InP/Al$_{0.9375}$Ga$_{0.0625}$As$_{0.5}$P$_{0.5}$ interface (substrate: AlP(001))
functional: ML-HSE06 with spin–orbit coupling
remark: this method failed a lab check
hole barrier from the first layer into the second: 0.52 eV

InGaAs (In content 56.25%)/MgSTe (Te content 43.75%) interface (substrate: GaAs(001))
functional: ML-HSE06 with spin–orbit coupling
remark: this method failed a lab check
hole barrier from the first layer into the second: 0.86 eV